Estimates, from a fitted model

Columns: ML-estimated band gap E_g [eV]; ML-estimated shear modulus [GPa]
Re6Ta5Sr2S19 | 0.70 39
Sr2Ta0.06Nb0.94SbO6 | 2.98 43
TbSI | 3.37 14
SrTa2P2O11 (Cm) | 4.03 55
Ir3SnTa2Se12 | 0.82 28
MgGe3Sb3 | 0.65 25
Ba0.85Sr0.15O | 4.11 38
Rb2TeMo0.75W2.25O12 | 3.30 25
monoclinic PbZrSr2O6 (P21/c, monoclinic) | 2.92 71
Rb2SiP2Pb2S8 | 2.52 12
La2Ba0.94Sr0.06O4.15 | 4.85 44
SnH5CI1.39Br1.61N2 | 1.93 5.5
CsYbZnO3 | 3.69 35
Eu3H2Pb | 0.63 22
AlBr3O9 | 5.26 19
RbZnAuS2 | 2.95 13
InOCl0.7I0.3 | 3.06 18
CdCN1.94F0.06 | 3.77 25
BaZnSF | 3.14 31
K3Sb0.43Bi1.57Cl9 | 2.80 7.9
CrInS3 | 1.19 32
Ag0.6Na0.4Cl (Fm-3m) | 3.86 9
ZnAsAgS4 | 2.11 18
Tl0.8In0.3Ge0.7Se2 | 1.57 12
In2SiO3 | 2.24 24
CaH9C4Br2 | 5.05 6.7
AlDy3S6 | 2.92 34
InCrMnHg4S8 | 1.41 20
FeZr(SeO3)3 | 2.91 27
Zn2VBO6 | 3.02 42
Cs0.3Rb1.7PdI2Br4 | 1.35 6.1
cubic Ag6SbS5F (F-43m, cubic) | 1.46 11